Estimates, from a fitted model

# ML-estimated Poisson's ratio σ; ML-estimated modulus of elasticity [GPa]; ML-estimated bulk modulus K [gigapascals]
Ge4.008As2.482Sb0.438, 0.22 90 53
hexagonal Si3Pd2 (P6_3/mmc), 0.35 140 145
In2WAu, 0.34 120 120
Tb2CaEr2O7, 0.27 180 143
CdH4SO6, 0.33 40 35.1
cubic Lu4GaNi (F-43m), 0.28 90 68
CaGe2MgO6, 0.27 150 107
La2Hf3, 0.29 71 56
GdCoO3, 0.29 240 177
CaH5N8O6, 0.31 25 18.6
Sc3Nb2N2O3, 0.26 310 214
K3P3H5N, 0.25 21 13.2
Mg2Cd5Se7, 0.36 42 51
ZrTi4ClF4, 0.27 110 82
La3Mg2Nb3O14, 0.29 170 127
OSr4Co2N4, 0.28 100 78
Zn2.99Zr0.01Sb1.5Pb0.5, 0.35 42 50
Ta0.8Nb0.2C0.99, 0.23 506 336
Hf0.92Zr0.08I2.87, 0.27 25 17.0
OsSe, 0.28 120 92
SrMnAs2O8, 0.27 90 69
Nb0.25Hf0.75N0.964, 0.26 410 276
F2Co7, 0.32 160 142
ZrFeNi, 0.31 170 145